Estimates for ideal, clean interfaces

| formula | functional | remark | work of separation W_sep [J/m^2] |
|---|---|---|---|
| cubic Ca(111) covered by cubic ScAl3(111) | ML-predicted r2SCAN+rVV10 | - | 1.7 |
| orthorhombic Ca2Si(100) covered by fcc Co(110) | ML-predicted r2SCAN+rVV10 | this method failed a lab check: work of separation | 2 |
| fcc Cu(110) covered by α-V2C(010) | ML-predicted r2SCAN+rVV10 | - | 3.4 |
| trigonal Ti2O(01-11) covered by orthorhombic Ir3Si4(100) | ML-predicted r2SCAN+rVV10 | - | 3.4 |
| tetragonal PaAs2(001) covered by hexagonal Mg(10-11) | ML-predicted r2SCAN+rVV10 | - | 1.4 |
| P213 PtAl(110) on P4132 Nb3Al2C(110) | ML-predicted r2SCAN+rVV10 | - | 4.3 |
| CoAl(110)/ZnGa2O4(001) (spinel type) | ML-predicted r2SCAN+rVV10 | this method failed a lab check: a work of adhesion's change between two substrates | 1.4 |
| tetragonal WB(001) covered by cubic TiW(111) [bcc (111)] | ML-predicted r2SCAN+rVV10 | - | 4.7 |
| monoclinic TaTe2(20-1) covered by trigonal Ti2O(10-10) | ML-predicted r2SCAN+rVV10 | - | 2.1 |
| cubic PbS(100) covered by L10 NbIr(100) | ML-predicted r2SCAN+rVV10 | this method failed a lab check: work of separation | 2.4 |
| tetragonal Ga2AsP(112) [zincblende (110)] covered by cubic SrTiO3(110) | ML-predicted r2SCAN+rVV10 | - | 1.2 |
| Pm-3m LaCd(110) on P6/mmm YSi2(11-20) | ML-predicted r2SCAN+rVV10 | - | 1.8 |
| cubic DyH2(111) covered by orthorhombic Fe3Al2Si4(001) | ML-predicted r2SCAN+rVV10 | - | 2.4 |
| cubic CdTe(110) covered by α-V3S(110) | ML-predicted r2SCAN+rVV10 | this method failed a lab check: work of separation | 1.1 |
| tetragonal SmSF(001) covered by tetragonal BaWO4(001) | ML-predicted r2SCAN+rVV10 | - | 0.9 |
| cubic Mg2Ge(110) covered by B2 PrMg(110) | ML-predicted r2SCAN+rVV10 | this method failed a lab check: work of separation | 1.6 |
| X1-La2SiO5(010) covered by rhombohedral As(0001) | ML-predicted r2SCAN+rVV10 | this method failed a lab check: work of separation | 0.4 |
| Im-3m W(110) on P4/mbm Nb3Si2(100) | ML-predicted r2SCAN+rVV10 | - | 4.4 |
| orthorhombic TiSi(110) covered by FeB-type ZrGe(010) | ML-predicted r2SCAN+rVV10 | - | 2.4 |
| F-43m GaSb(110) on F-43m BN(110) | ML-predicted r2SCAN+rVV10 | - | 0.3 |
| trigonal Ni2In3(01-11) covered by rock-salt PaAs(100) | ML-predicted r2SCAN+rVV10 | - | 1.6 |
| Fm-3m ThSe(100) on Cmcm ZrSi(010) | ML-predicted r2SCAN+rVV10 | - | 1.6 |
| monoclinic TaS3(10-1) covered by orthorhombic CuTe(001) | ML-predicted r2SCAN+rVV10 | - | 0.2 |
| Fd-3m NdMg2(110) on P-3m1 SrZn2P2(0001) | ML-predicted r2SCAN+rVV10 | this method failed a lab check: work of separation | 1.7 |